Machine-learning estimates:

We ran ML-r²SCAN on SrSF₆ (space group C2/m) and found that its electron effective mass is 2.13 electron masses.
When monolayer InSe on Cu(111) is calculated with ML-r2SCAN+rVV10, the unrelaxed work of separation is 0.76 J/m².
We ran ML-r²SCAN on Sr(AgF₄)₃ (space group P6₃/m) (remark: without LO-TO splitting) and found that its highest zone-center phonon is 580 cm⁻¹.
When Y2AlF9 (space group P-3m1) is calculated with ML-HSE, the electronic permittivity is 1.89.
We ran ML-r2SCAN+rVV10 on Cu₃NbSe₄(110) on InTaO₄(010) (remark: this method failed a lab check) and found that its work of separation is 0.74 J/m².
When CuSb2Te6Au (space group P2/m) is calculated with ML-r²SCAN, the phonon-limited resistivity at 300 K is 83 μΩ cm.
We ran ML-r²SCAN on crystalline TiWC₂/a-ZrO₂ (remark: a learned potential made the glass; this method failed a lab check) and found that its effective work function is 4.11 eV.
We ran ML-r2SCAN+rVV10 on a-S₀.₄₉Sb₀.₃₁Te₀.₂ (remark: a learned potential made the glass) and found that its density is 4.49 g/cm³.
We ran ML-r2SCAN+rVV10 on a-B₀.₅₃Ti₀.₄₇O₁.₇₃ (remark: a learned potential made the glass) and found that its formation energy is -2.87 eV/atom.
We ran ML-HSE on Ba₃CSb₂O₆ (space group Fmm2) and found that its predicted band gap is 2.45 eV.
We ran ML-r²SCAN on amorphous W72Si28 (remark: a learned potential made the glass; the modulus is about 15% above a fully relaxed glass's) and found that its Young's modulus is 234 GPa.
We ran ML-r²SCAN on Ba₂Sr₈AgIr (space group Fm3̄m) and found that its formation energy is -0.10 eV per atom.
We ran ML-HSE06 with spin–orbit coupling on InAlAs (31.25% In)/AlP (substrate: GaAs(001)) (remark: this method failed a lab check) and found that its hole barrier from the first layer into the second is 0.67 eV.
When the (101̄) face of CaNiSn (space group P2₁/c) is calculated with an ML model of the study of adsorption in HSE06 (starting from r2SCAN+rVV10's structures), the adsorption energy of CO by HSE06 is -1.82 eV.
We ran ML-r2SCAN and r2SCAN+rVV10 on CsPZnSe3 (space group Cmcm) and found that its static dielectric constant is 13.2.
We ran ML-r2SCAN+rVV10 on KYCu2Br8 (space group P-1) and found that its electron effective mass is 8.7 electron masses.
When the (100) face of Mg₃Si₆As₈ (space group P4₃32) is calculated with ML-r2SCAN+rVV10, the surface energy is 0.81 J/m².
We ran ML-r2SCAN+rVV10 on amorphous Si78Y22 oxide (remark: a learned potential made the glass) and found that its Young's modulus is 72 GPa.
When Zr₃Te (space group Pm3̄n) is calculated with ML-GGA-PBEsol, the shear modulus is 43.4 GPa.
When TiAuP (space group C2/m) is calculated with ML-r2SCAN+rVV10, the predicted band gap is 0.00 eV.
We ran ML-r2SCAN+rVV10 on HfMgTiNb₂Pt (space group P4/nmm) and found that its predicted band gap is 0.00 eV.
We ran ML-r²SCAN on amorphous Se52Sr48 oxynitride with 30% N (remark: a learned potential made the glass) and found that its predicted gap with tail states is 2.50 eV.
We ran an ML model of a learned potential on amorphous As oxynitride with 27% N and found that its density is 3.96 g/cm³.
We ran ML-r2SCAN with HSE06 band edges on a Na_Ba center in BaCO₃ (barium carbonate) (space group Pnma) (remark: further charges may be stable) and found that its transition level above valence band (0/-1) is 1.63 eV.